crystal	symmetry	functional	result
Ag₂VAu₇	C2/c	ML-r2SCAN+U	magnetic moment 0.000 μ_B/atom
Ce₂YB₃Pt₂Au	P4/nmm	ML-r²SCAN	imaginary part of the interband dielectric function at 3 eV 10.1